Machine-learning estimates, not calculations

formula, system, functional, result
zinc-blende GaAs, Ge interstitial carrying total charge +4, estimated r2SCAN, migration energy 1.68 eV
Ge, "-2 state of interstitial O atoms, diamond-cubic", ML-r2SCAN, rate-limiting migration barrier 1.27 eV